## tetragonal CuGaAl4Se8 in P-42m, #111, (201) surface
ML-r²SCAN results
VBM depth below vacuum: 5.6 eV